Surrogate-model predictions

{"formula": "YAg(110) (Pm-3m)/HfO2(101) (P42/nmc)", "xc": "surrogate r2SCAN+rVV10", "remark": "this method failed a lab check: work of separation", "separation work [J m-2]": 1.56}
{"formula": "NiB(010) (Cmcm)/ScSe(100) (Fm-3m)", "xc": "surrogate r2SCAN+rVV10", "separation work [J m-2]": 1.62}